Estimates for ideal, clean interfaces

Calculations on R-3m CuCrO2(1-102) on I41/amd Mg2NF(001) with ML-estimated r2SCAN+rVV10 yield a work of separation (WoS) of 1.6 J/m^2.